- Ag2Au5La (Immm): ML-r²SCAN R(450 nm) 49 %
- Si6H9N3S3 (P63/m): ML-r2SCAN+rVV10 specific isochoric heat capacity cv at T = 298 K 0.90 J/(g K)
- P4Sb2Zn3 (P2): ML-r²SCAN estimated ∂Eg/∂(ln V) 1.9 eV
- AlTlPb5CO9 (P63mc): ML-GW (G0W0@r2SCAN) estimated lowest direct bandgap 3.7 eV